compound & symmetry & system & theory & work function [eV] \\
\hline
PbSn₂Ge & I4̄2d & (101) face & ML-r²SCAN+rVV10 & 4.28 \\
Sc₃In₃TiSe₈ & R3̄m & (0001) face & ML-r²SCAN+rVV10 & 3.90 \\
Zr₅CuBi₃ & P6₃/mcm & (101̄0) face & ML-r²SCAN+rVV10 & 4.10 \\
Ti3B2 & C2/m & (001) surface & ML-r2SCAN meta-GGA & 3.53 \\